Neural-network predictions for materials that may not exist.

CsTbSe2 in R-3m, (10-14) surface, from the bulk band edges by ML-hybrid DFT (HSE06) (remark: 4f levels left out) => ionization potential 4.81 eV
SnAlO3 in P-31m, No. 162, (2-1-12) facet, from the bulk band edges by ML-DFT (r2SCAN) => ionization potential 6.51 eV
AgLi5O4 in Fddd, No. 70, (001) facet, from the bulk band edges by ML-DFT (r2SCAN) => ionization potential 4.45 eV
Al4GeSb2Te in I-42m, No. 121, (101) facet, from the bulk band edges by ML-r2SCAN+rVV10 => ionization potential 5.06 eV
TbKTe4 in P4/nbm, No. 125, (101) facet, from the bulk band edges by ML-hybrid DFT (HSE06) (remark: 4f levels left out) => ionization potential 4.16 eV
TlRb2Br3 in Pnma, No. 62, (100) facet, from the bulk band edges by ML-r2SCAN+rVV10 => ionization potential 5.64 eV
Sn2PbTe3 in P-3m1, No. 164, (0001) facet, from the bulk band edges by ML-DFT (r2SCAN) => ionization potential 3.87 eV
ScYGdSbO7 in Imma, No. 74, (101) facet, from the bulk band edges by ML-DFT (r2SCAN) => ionization potential 6.06 eV
ReO2F3 in Cmce, No. 64, (100) facet, from the bulk band edges by ML-hybrid DFT (HSE06) => ionization potential 10.43 eV
ordered K3.5Rb0.5Mg3F10 in Cmce, No. 64, (010) facet, from the bulk band edges by ML-DFT (r2SCAN) => ionization potential 6.87 eV
WSn2MgO6 in R3, No. 146, (11-20) facet, from the bulk band edges by ML-hybrid DFT (HSE06) => ionization potential 5.97 eV
NiSnO3 in R3c, (11-20) surface, from the bulk band edges by ML-hybrid DFT (HSE06) => ionization potential 8.35 eV